# A fitted model's guesses

crystal, symmetry, functional, transverse sound speed [km/s]
Zr₂Fe₃Be, R3̄m, ML-DFT (r2SCAN), 3.3